Values estimated by a neural network for real and hypothetical materials

Within an ML model of a learned potential, amorphous Si95La5 oxynitride with 40% N is found to have a density ρ of 2.87 g/cm³. Ra₂LuMoO₆ [Immm] was studied in ML-r2SCAN+U, where its electron effective mass m* equals 1.06 m0. Interstitial Fe in Al2SnO5 [Cmcm] was studied in an ML model of the study of a defect (r2SCAN, against HSE06's band edges) (remark: further charges may be stable), where its defect formation energy at mid-gap under the most favorable growth conditions equals 0.53 eV. Within ML-DD-r2SCANH, BeAl₂Si₃₄C₃₆ [Cm] is found to have a predicted electronic band gap of 3.29 eV. Within ML-DD-RSH-CAM with spin-orbit coupling, RbZr₂Cd₂InBr₁₅ [Ama2] is found to have a predicted electronic band gap of 2.56 eV. Within ML-r²SCAN, a neutral Mo vacancy in Bi2Mo3O12 [Pba2] (Mo-rich) is found to have an E_f of 11.12 eV. crystalline Zr3Tl on amorphous ZrO2 with 4.5 O/nm² between them was studied in ML-r²SCAN (remark: a learned potential made the glass), where its W_sep (unrelaxed) equals 3.81 J m⁻². Fm-3m LiF(100) on P42/mnm SnO2(100) was studied in ML-r2SCAN+rVV10 (remark: this method failed a lab check), where its work of separation W_sep equals 0.61 J m⁻².